Neural-network predictions for known or invented materials:

Compound & Space group & Case & Functional & Work function φ [eV] \\
\hline
monoclinic NiV2Te4 & C2/m & (201) slab & ML-r²SCAN & 4.92 \\
monoclinic NiAu5In4 & C2/m & (001) slab & ML-r²SCAN & 4.45 \\
AgMg3S4 & P6/mmm & (11-20) surface & ML-r²SCAN+rVV10 & 5.27 \\
Co6Sn5Bi & P21/m & (001) surface & ML-r²SCAN & 4.35 \\
Ir3ZnSi2 & P-4m2 & (110) surface & ML-r²SCAN & 5.01 \\
cubic RhSe2 & Pa-3 & (100) slab & ML-r²SCAN+rVV10 & 4.85 \\
Zr2ZnGa2 & Fdd2 & (010) surface & ML-PBEsol & 4.02 \\
orthorhombic Sc3Si2Zn3 & Cmcm & (021) slab & ML-r²SCAN & 3.54 \\
ZrVAl & Pnma & (102) surface & ML-r²SCAN & 3.83 \\
tetragonal PdTiAs & I4/mmm & (312) slab & ML-r²SCAN & 4.31 \\
orthorhombic PrOs4Si2 & Cmmm & (131) slab & ML-r²SCAN & 4.38 \\
cubic MgCuAgIn & F-43m & (100) slab & ML-r²SCAN & 4.14 \\
NbVZnN & P-3m1 & (10-12) surface & ML-PBEsol & 3.87 \\
tetragonal YFe4Ga2 & P4_2/mnm & (001) slab & ML-r²SCAN & 3.63 \\
orthorhombic TiPt4Ag3 & Pmma & (201) slab & ML-r²SCAN & 4.88 \\
hexagonal Tc2OsN & P-6m2 & (11-20) slab & ML-r²SCAN & 4.61 \\